Surrogate-model predictions

InGaZnO4 (P2/m), La on Ga's site next to Re on Zn's site, an ordered alloy by ML-predicted HSE06 (remark: shallow levels aren't counted) => (+3/+2) thermodynamic transition level above the valence band edge 1.68 eV
zincblende SiGe, complex formed by boron incorporated on the germanium sublattice and hydrogen incorporated on the silicon sublattice (B_{Ge}–H_{Si}), chemically ordered alloy by ML-estimated HSE06 (remark: shallow levels aren't counted) => (−2/−3) thermodynamic transition level above the valence band edge 0.79 eV
zincblende zinc selenide, complex formed by sodium incorporated on the zinc sublattice and phosphorus incorporated on the selenium sublattice (Na_{Zn}–P_{Se}) by surrogate HSE06 (remark: shallow levels aren't counted) => (+2/0) thermodynamic transition level above the valence band edge 0.04 eV
alpha-alumina, complex formed by a fluorine interstitial defect and an oxygen self-interstitial (F_{i}–O_{i}) by ML-HSE06 (remark: shallow levels aren't counted) => (0/−1) thermodynamic transition level above the valence band edge 2.07 eV
rocksalt magnesium oxide, complex formed by carbon incorporated on the oxygen sublattice and a magnesium vacancy defect (C_{O}–Vac_{Mg}) by surrogate HSE06 (remark: shallow levels aren't counted) => (−2/−3) thermodynamic transition level above the valence band edge 4.86 eV
alpha-quartz silica, complex formed by sodium incorporated on the silicon sublattice and a hydrogen interstitial defect (Na_{Si}–H_{i}) by estimated HSE06 (remark: shallow levels aren't counted) => (−1/−2) thermodynamic transition level above the valence band edge 3.63 eV
3C-SiC (F-43m), Se on C's site next to Y on C's site by surrogate HSE06 (remark: shallow levels aren't counted) => (+2/+1) thermodynamic transition level above the valence band edge 1.05 eV
rutile germanium dioxide, complex formed by a hydrogen interstitial defect and a hydrogen interstitial defect (H_{i}–H_{i}) by estimated HSE06 (remark: shallow levels aren't counted) => (+2/0) thermodynamic transition level above the valence band edge 3.52 eV
carbon (Fd-3m), complex formed by a substitutional oxygen impurity and a substitutional antimony impurity (O_{C}–Sb_{C}) by ML-estimated HSE06 (remark: shallow levels aren't counted) => (+2/+1) thermodynamic transition level above the valence band edge 0.22 eV
zincblende gallium arsenide (F-43m), complex formed by indium incorporated on the gallium sublattice and a chlorine interstitial defect (In_{Ga}–Cl_{i}) by estimated HSE06 (remark: shallow levels aren't counted) => (+1/−1) thermodynamic transition level above the valence band edge 0.69 eV
monoclinic gallium oxide, complex formed by tantalum incorporated on the gallium sublattice and an oxygen vacancy defect (Ta_{Ga}–Vac_{O}) by ML-predicted HSE06 (remark: shallow levels aren't counted) => (+1/0) thermodynamic transition level above the valence band edge 3.66 eV
wurtzite gallium nitride (P63mc), complex formed by barium incorporated on the gallium sublattice and silicon incorporated on the nitrogen sublattice (Ba_{Ga}–Si_{N}) by ML-HSE06 (remark: shallow levels aren't counted) => (−1/−2) thermodynamic transition level above the valence band edge 2.41 eV